ML-r²SCAN+rVV10 gives Zr7Sn7H28N4O8 (P-1) a shear modulus μ of 15 GPa.
ML-r²SCAN predicts that orthorhombic diiron triselenide(110) (Cmc21) has an ionization potential (IP) of 5.8 eV.
ML-r²SCAN with hybrid band edges predicts that amorphous Hf0.9Zn0.1O1.9 on monolayer MoSe2 (remark: a learned potential made the glass; this method failed a lab check) has an electron injection barrier of 1.9 eV.
ML-r²SCAN gives monoclinic scandium orthotantalate (C2/c) a static dielectric constant κ of 28.
ML-r²SCAN predicts that cubic HfMn2 (Fm-3m) has an ωp of 2.5 eV.
ML-r²SCAN+rVV10 gives amorphous In83As11B6 oxide (remark: a learned potential made the glass) a mass density (ρ) of 6.4 g/cm³.
ML-r²SCAN+rVV10 predicts that the NbC(100)/1L GaS junction has an unrelaxed work of adhesion of 0.6 J/m².
ML-r²SCAN gives orthorhombic Bi2GaO7Ta (Imma) an effective mass of electrons of 0.6 m_e.